Estimates, from a fitted model

ML-estimated room-temperature thermal conductivity [W/m·K]
Ti0.53Nb0.47N, 49
ZnCePN2, 4.3
RbYO2, 4.1
Nd4O7S (P1, triclinic), 1.8
AlBSe3, 2.9
Mg3Si2Se6, 3.3
NaGa0.2Al0.8Ge2O6, 4.2
LaGeSe3, 0.8
SrZnBi2, 15
Gd3Na3Ge3MoO14, 1.8
Fe1.023As0.05Sb0.95, 3.1
BaH4SO6, 1.1
Er0.03Gd1.97Mo4O15, 2.0
CaSbPbS3F, 0.8
WEr2S6, 2.3
CdGeN2, 21
Cd2C4H16SeO15, 1.0
PbK4Br6, 0.50
Rb0.7K0.3Ag3Te2, 0.26
Y2Zr2O7, 2.2
MnSiAs0.51P1.49 (I-42d), 7.3
GdSr4B3O10, 1.5
Ge0.955Cr0.045Cu, 23
VYS4, 2.6